ML estimates for known or invented materials (not simulated directly).

Calculations on a-HfO2 covered by largely disordered SrZr with ML-r2SCAN meta-GGA (remark: a learned potential made the glass) yield a work of separation W_sep without relaxation of 3.33 J m⁻².
With ML-r2SCAN meta-GGA, we obtain for crystalline AlN on amorphous ZrO2 with 4.5 O/nm² between them (remark: a learned potential made the glass) a work of separation W_sep without relaxation of 4.62 J m⁻².
Calculations on a-ZrO2 covered by Hf3Pt, with 4.5 interfacial O atoms per nm² with ML-r2SCAN meta-GGA (remark: a learned potential made the glass) yield a work of separation W_sep without relaxation of 4.25 J m⁻².
Calculations on a-HfO2 covered by largely disordered AlSr with ML-r2SCAN meta-GGA (remark: a learned potential made the glass) yield a work of separation W_sep without relaxation of 2.54 J m⁻².
With ML-r2SCAN meta-GGA, we obtain for a-HfO2 covered by crystalline Pt3HfN4, with 7 interfacial O atoms per nm² (remark: a learned potential made the glass) a work of separation W_sep without relaxation of 3.54 J m⁻².
With ML-r2SCAN meta-GGA, we obtain for Mg3Mo on amorphous ZrO2 (remark: a learned potential made the glass) a work of separation W_sep without relaxation of 2.02 J m⁻².
Calculations on a-SiO2 covered by ScNb with ML-r2SCAN meta-GGA (remark: a learned potential made the glass) yield a work of separation W_sep without relaxation of 3.45 J m⁻².
With ML-r2SCAN meta-GGA, we obtain for a-HfSiO4 covered by AgZr, with 4.5 interfacial O atoms per nm² (remark: a learned potential made the glass) a work of separation W_sep without relaxation of 2.16 J m⁻².
With ML-r2SCAN meta-GGA, we obtain for a-HfSiO4 covered by crystalline TaAlC2 (remark: a learned potential made the glass) a work of separation W_sep without relaxation of 1.37 J m⁻².
With ML-r2SCAN meta-GGA, we obtain for a-HfSiO4 covered by Ti3Mn (remark: a learned potential made the glass) a work of separation W_sep without relaxation of 2.96 J m⁻².
Calculations on a-SiO2 covered by SnMg with ML-r2SCAN meta-GGA (remark: a learned potential made the glass) yield a work of separation W_sep without relaxation of 0.84 J m⁻².
Calculations on a-HfO2 covered by crystalline Ti3ZrC4 with ML-r2SCAN meta-GGA (remark: a learned potential made the glass) yield a work of separation W_sep without relaxation of 1.83 J m⁻².
Calculations on a-Al2O3 covered by largely disordered Hf3Al, with 7 interfacial O atoms per nm² with ML-r2SCAN meta-GGA (remark: a learned potential made the glass) yield a work of separation W_sep without relaxation of 2.62 J m⁻².
Calculations on a-ZrO2 covered by TiW with ML-r2SCAN meta-GGA (remark: a learned potential made the glass) yield a work of separation W_sep without relaxation of 4.09 J m⁻².
With ML-r2SCAN meta-GGA, we obtain for a-Al2O3 covered by crystalline Cd3Sc (remark: a learned potential made the glass) a work of separation W_sep without relaxation of 2.00 J m⁻².
With ML-r2SCAN meta-GGA, we obtain for a-HfO2 covered by Ti3Cd, with 7 interfacial O atoms per nm² (remark: a learned potential made the glass) a work of separation W_sep without relaxation of 3.43 J m⁻².
With ML-r2SCAN meta-GGA, we obtain for a-Al2O3 covered by crystalline Mo3AlC4 (remark: a learned potential made the glass) a work of separation W_sep without relaxation of 1.52 J m⁻².
Calculations on a-Al2O3 covered by Ni3Zr with ML-r2SCAN meta-GGA (remark: a learned potential made the glass) yield a work of separation W_sep without relaxation of 2.23 J m⁻².
Calculations on a-HfO2 covered by W3Cr, with 7 interfacial O atoms per nm² with ML-r2SCAN meta-GGA (remark: a learned potential made the glass) yield a work of separation W_sep without relaxation of 2.90 J m⁻².
Calculations on a-Al2O3 covered by AlTl, with 7 interfacial O atoms per nm² with ML-r2SCAN meta-GGA (remark: a learned potential made the glass) yield a work of separation W_sep without relaxation of 2.80 J m⁻².
With ML-r2SCAN meta-GGA, we obtain for a-Al2O3 covered by largely disordered Cd, with 7 interfacial O atoms per nm² (remark: a learned potential made the glass) a work of separation W_sep without relaxation of 2.98 J m⁻².
Calculations on a-SiO2 covered by crystalline AlMo with ML-r2SCAN meta-GGA (remark: a learned potential made the glass) yield a work of separation W_sep without relaxation of 1.19 J m⁻².
Calculations on a-ZrO2 covered by crystalline Cd3InC4 with ML-r2SCAN meta-GGA (remark: a learned potential made the glass) yield a work of separation W_sep without relaxation of 1.23 J m⁻².
With ML-r2SCAN meta-GGA, we obtain for a-ZrO2 covered by Al3Mg (remark: a learned potential made the glass) a work of separation W_sep without relaxation of 2.03 J m⁻².